Machine-learning estimates, not calculations

[surrogate r²SCAN+rVV10] Pt(001)/SnO2-ended BaSnO₃(001) (remark: this method failed a lab check: a work of adhesion's change between two substrates): work of separation = 1.96 J/m²
[surrogate r²SCAN+rVV10] LaMg₂(111) with a Sm(0001) overlayer: work of separation = 1.84 J/m²
[surrogate r²SCAN+rVV10] BaO(100) with a Rh(111) overlayer (remark: this method failed a lab check: work of separation): work of separation = 1.14 J/m²
[surrogate r²SCAN+rVV10] Pm-3m TbHg(111) on C2/m Y2Si2O7(010) (remark: this method failed a lab check: work of separation): work of separation = 1.79 J/m²
[surrogate r²SCAN+rVV10] rhombohedral InSe(0001) with a RbTmO₂(0001) overlayer: work of separation = 0.28 J/m²
[surrogate r²SCAN+rVV10] cubic C(111) with a CuMnAs(100) overlayer (remark: this method failed a lab check: work of separation): work of separation = 3.69 J/m²
[surrogate r²SCAN+rVV10] TmAu(110) with a Nb(100) overlayer: work of separation = 2.88 J/m²
[surrogate r²SCAN+rVV10] Rh(110) with a Co₂FeAl(110) overlayer: work of separation = 4.32 J/m²
[surrogate r²SCAN+rVV10] Cd(0001)/Ta-ended tungsten carbide-type TaN(0001) (remark: this method has passed no lab check, and failed one on pairs that react): work of separation = 3.07 J/m²
[surrogate r²SCAN+rVV10] TiPtSn(110) with a Pm(0001) overlayer (remark: this method failed a lab check: work of separation): work of separation = 2.91 J/m²
[surrogate r²SCAN+rVV10] Ta₂AlC(0001) with a Ta₄AlC₃(0001) overlayer: work of separation = 6.6 J/m²
[surrogate r²SCAN+rVV10] KNdS₂(101̄1) with a TiSe₂(0001) overlayer (remark: this method failed a lab check: work of separation): work of separation = 0.29 J/m²
[surrogate r²SCAN+rVV10] NdSb(100) with a Pd₂Si(0001) overlayer: work of separation = 1.78 J/m²
[surrogate r²SCAN+rVV10] InS(100) with a LaSn₃(110) overlayer (remark: this method failed a lab check: work of separation): work of separation = 1.01 J/m²
[surrogate r²SCAN+rVV10] Li(100) with a NbIr₃(100) overlayer: work of separation = 3.4 J/m²
[surrogate r²SCAN+rVV10] YGe₃(001) with a Rh(110) overlayer: work of separation = 3.89 J/m²
[surrogate r²SCAN+rVV10] GaAs(100) with an Ir₂Si(001) overlayer (remark: this method failed a lab check: work of separation): work of separation = 2.38 J/m²
[surrogate r²SCAN+rVV10] Ir(110) with a Pt₃Si(101̄) overlayer: work of separation = 4.5 J/m²
[surrogate r²SCAN+rVV10] Im-3m W(100) on C2/m HgCdO2(010) (remark: this method failed a lab check: work of separation): work of separation = 3.8 J/m²
[surrogate r²SCAN+rVV10] HfS₂(0001) with a SiTe₂(011̄1) overlayer (remark: this method failed a lab check: work of separation): work of separation = 0.2 J/m²
[surrogate r²SCAN+rVV10] TbNiSb(110) with a Ta₅Si₃(110) overlayer (remark: this method failed a lab check: work of separation): work of separation = 3.04 J/m²
[surrogate r²SCAN+rVV10] CoB(110) with a Ni₃Se₂(101̄1) overlayer: work of separation = 2.21 J/m²
[surrogate r²SCAN+rVV10] CoSn(202̄1) with a PtSi(100) overlayer: work of separation = 2.54 J/m²
[surrogate r²SCAN+rVV10] V(110) on MgGa2O4(001) (spinel structure) (remark: this method failed a lab check: a work of adhesion's change between two substrates): work of separation = 1.88 J/m²
[surrogate r²SCAN+rVV10] tetragonal PbTiO₃(210) with a BaNb₄O₆(001) overlayer (remark: this method failed a lab check: work of separation): work of separation = 1.72 J/m²
[surrogate r²SCAN+rVV10] BiAlO₃(112̄0) with a Ta₃S₂(010) overlayer (remark: this method failed a lab check: work of separation): work of separation = 1.19 J/m²
[surrogate r²SCAN+rVV10] hexagonal CdSe(0001)B with a FeGa₃(111) overlayer: work of separation = 1.39 J/m²
[surrogate r²SCAN+rVV10] F-43m ZnTe(110) on P-3m1 BaMg2Bi2(0001): work of separation = 0.51 J/m²
[surrogate r²SCAN+rVV10] KCl(110) with a BaS₃(100) overlayer: work of separation = 0.29 J/m²
[surrogate r²SCAN+rVV10] P-4m2 Si3Ge(210) [diamond structure (310)] on P63/mmc SrAgP(10-12): work of separation = 1.6 J/m²
[surrogate r²SCAN+rVV10] CdO(100) with a Co₂FeAl(111) overlayer (remark: this method failed a lab check: work of separation): work of separation = 2.28 J/m²
[surrogate r²SCAN+rVV10] I4/mmm MoSi2(001) on P-3m1 Ta2C(01-11): work of separation = 3.65 J/m²